* TiN (100)/RbTbSe$_2$ (10$\bar{1}$4): ML-r2SCAN+rVV10 shortest distance across 2.58 Å